YCu3Pd2 (P6/mmm) by ML-r2SCAN meta-GGA -> minimum unscreened ħω_p over polarizations 4.3 eV